A fitted model's guesses for possibly hypothetical materials:

an ML model of a dielectric-dependent hybrid with spin–orbit coupling run on Ba0.5Pb0.5Hf0.75Sn0.25O3/Ca0.5Sr0.5ZrO3 interface grown on GdScO3(001) (remark: this method failed a lab check) finished: valence-band offset (Ba0.5Pb0.5Hf0.75Sn0.25O3 minus Sr0.5Ca0.5ZrO3) = 0.8 eV
an ML model of a dielectric-dependent hybrid with spin–orbit coupling run on KTaO3/LaAlO3 on SrZrO3(001) (remark: this method failed a lab check) finished: valence-band offset (KTaO3 minus LaAlO3) = 0.0 eV